# Estimates from a network trained on simulations for materials that may not exist (not calculations)

Calculations on the point defect V_Ag in AgSbTeSe (space group P3m1, no. 156) with ML-HSE06 (remark: further charges may be stable) yield a (0/-) acceptor level above the valence band of 0.01 eV.

Calculations on amorphous Si72Ba28 oxynitride with 36% N with ML-r2SCAN (remark: a learned potential made the glass) yield a total dielectric constant (electronic + ionic) of 9.4.

Calculations on a (010) slab of In2GaN3 (space group Pna21, no. 33) with an ML model of the study of adsorption in HSE06+D4 (starting from r2SCAN+rVV10's structures) yield a H adsorption energy (HSE06+D4) of -1.32 eV.

Calculations on a dilute Mn solute in Au (space group Fm-3m) with ML-r2SCAN yield a solution energy relative to the elemental solute of -0.88 eV.

With ML-HSE06, we obtain for Fr6Na3ScTl3I2Cl19 (space group P1, no. 1) an estimated bandgap of 2.23 eV.

With ML-HSE06 with spin-orbit coupling, we obtain for CsCr5S8 (space group C2/m, no. 12) an estimated bandgap of 1.93 eV.

Calculations on BaSrSn2Sb (space group Imm2, no. 44) with ML-r2SCAN+rVV10 yield a bulk modulus B0 of 34.9 GPa.

Calculations on ZrO2 with a Zn3Tl overlayer with ML-r2SCAN (remark: a learned potential made the glass) yield an unrelaxed W_sep of 0.52 J m⁻².

With ML-r2SCAN, we obtain for a (110) slab of SrBi2O4 (space group Fd-3m, no. 227) a γ_surf of 0.44 J m⁻².

With ML-r2SCAN+rVV10 with HSE06 band edges, we obtain for Pt(001) on BN(0001) (layered boron nitride structure) an Ec − EF at the interface of 4.06 eV.

Calculations on Al0.47H0.3Se0.23 glass (density 2.078 g/cm³) with ML-r2SCAN+rVV10 (remark: a learned potential made the glass) yield an elastic modulus of 66 GPa.

Calculations on an orthorhombic Bi2TeO6(010)/orthorhombic Sr3Ti2O7(100) stack with ML-r2SCAN+rVV10 (remark: this method failed a lab check) yield a work of interfacial separation of 1.76 J m⁻².